Predictions of a model fitted to DFT for possibly hypothetical materials:

Task: estimate the ML-r2SCAN with HSE06 band edges result for a manganese substitutional on germanium (Mn_{Ge}) in YGe3N5 (P2_12_12_1) (remark: further charges may be stable).
Answer: transition level above valence band (0/-1) 2.4 eV